# ML estimates for possibly hypothetical materials

## Cu$_3$Hf/a-SiO$_2$ interface
ML-r²SCAN results
remark: a learned potential made the glass
unrelaxed work of separation: 1.0 J/m^2

## Al1 Ca1 O1 P1 (space group Pmc2$_1$)
ML-r²SCAN results
electron effective mass: 0.5 m_e

## Mg$_2$Al$_2$Te$_5$ bilayer
ML-r²SCAN+rVV10 results
remark: this method failed a lab check
W$_{sep}$: 0.23 J/m^2

## a-Ge$_{0.07}$Sb$_{0.09}$Te$_{0.84}$
ML-r²SCAN with HSE06's shift results
remark: a learned potential made the glass; this method failed a lab check
estimated Tauc gap: 0.5 eV

## Cu2 O2 Si3 Te3(113) slab (space group C2), from the bulk band edges
ML-HSE results
ionization energy: 5.3 eV

## Mo9 Ni1 Si6(010) slab (space group Cm)
ML-r²SCAN+rVV10 results
work function Φ: 4.7 eV

## V(110) deposited on Zr-terminated orthorhombic perovskite-type SrZrO$_3$(101)
ML-r²SCAN+rVV10 with HSE06 band edges results
electron Schottky barrier: 1.3 eV

## Ga2 O11 Ti4 (space group P$\bar{1}$), temperature: 300
ML-r²SCAN+D4 results
direction-averaged phonon thermal conductivity of the isotopically pure crystal at 300 K from the Boltzmann transport equation with r2SCAN: 4 W/m·K

## Mn3 Mo2 Si1 (space group R$\bar{3}$m)
ML-r²SCAN results
Drude plasma frequency: 2.2 eV

## Ca1 Ge1 O3 (space group P$\bar{1}$), point defect Li$_{\mathrm{Ca}}$
ML-r²SCAN with HSE06 band edges results
remark: further charges may be stable
charge-state transition level (0/-) referenced to the VBM: 1.7 eV

## BaSnO$_3$/Sr$_{0.5}$Ba$_{0.5}$TiO$_3$ interface, pseudomorphic on CaSnO$_3$(001)
an ML model of a dielectric-dependent hybrid+SOC results
remark: this method failed a lab check
conduction-band edge of Ba$_{0.5}$Sr$_{0.5}$TiO$_3$ above that of BaSnO$_3$: 0.5 eV

## B4 Li1 Na1 O7 (space group Fdd2)
ML-DD-RSH-CAM with spin-orbit coupling results
estimated band gap: 10.8 eV